Estimated by a model fitted to DFT

hexagonal ScAl3C3(10-10) covered by tetragonal VNi3(001) by ML-r2SCAN+rVV10 (remark: this method failed a lab check: work of separation) -> ideal work of separation 2.26 J/m²
orthorhombic LaOS(201) covered by orthorhombic perovskite BaPbO3(001) by ML-r2SCAN+rVV10 -> ideal work of separation 1.37 J/m²
Os(0001)/Sb2O3(100) interface by ML-r2SCAN+rVV10 (remark: this method failed a lab check: a work of adhesion's change between two substrates) -> ideal work of separation 0.77 J/m²
tetragonal CaO2(001) covered by rhombohedral Bi(0001) by ML-r2SCAN+rVV10 (remark: this method failed a lab check: work of separation) -> ideal work of separation 0.38 J/m²